# Surrogate-model predictions for real and hypothetical materials (not first-principles results)

[ML-r2SCAN] Sn2Ni4Y (I4/mcm): ħω_p = 3.46 eV